Machine-learning estimates, not calculations

compound  symmetry  system  functional  result
alpha-Al2O3  -  Mo_Al substitutional defect and substitutional Br on the O site on neighbouring sites  ML-estimated HSE06  binding energy of the neutral pair 2.76 eV
4H-SiC  -  Ni_C substitutional defect with a single C atom replacing Si as its nearest neighbour  ML-HSE06  energy gain upon C_Si(0) + Ni_C(0) → C_Si–Ni_C(0) 2.15 eV
monoclinic HfO2  P21/c  Hf monovacancy next to the Hf-on-O substitution  surrogate HSE06  binding energy (positive if they attract) (Hf_O(+4) + v_Hf(-4) → Hf_O–v_Hf(0)) 6.29 eV
silicon  -  complex of Ta substituting for Si and interstitial Na  estimated HSE06  energy released by the reaction Ta_Si(0) + Na_i(+1) → Ta_Si–Na_i(+1) 0.2 eV
rutile TiO2  P42/mnm  one Ga atom in place of a host Ti atom directly beside substitutional W on the Ti site  ML-predicted HSE06  stabilization energy of the pair in Ga_Ti(+1) + W_Ti(+2) → Ga_Ti–W_Ti(+3) 0.07 eV